At the ML-DFT-r2SCAN level, K2ZnB3H11 in P1 shows a highest polar LO phonon frequency of 2698 cm^-1. According to ML-r2SCAN+U and HSE06, CoMgSrF6 in P-31c has a highest polar LO phonon frequency of 530 cm^-1.